Estimates, from a fitted model

Columns: ML-estimated enthalpy of formation ΔH_f [eV/atom]; ML-estimated melting temperature T_m [K]; ML-estimated Debye temperature [K]; ML-estimated volume per atom [Å^3]; ML-estimated highest optical phonon frequency [cm^-1]
La₃Fe -0.03, 891, 141, 30, 160
ZrPt₂ -1.02, 2203, 248, 17.0, 190
DyAsSe4 -0.90, 1091, 202, 26, 280
P4/mmm InFe₂Ni -0.06, 1383, 300, 13.6, 250
Sc₅Ge₃ -0.96, 2257, 427, 20, 300
K₂BaGaH₇ -0.38, 824, 285, 15.7, 1500
Fm-3m Rb₂TiF₆ -3.43, 849, 242, 16.7, 640
Sm₄Se₃N₂ -2.02, 1947, 246, 24, 420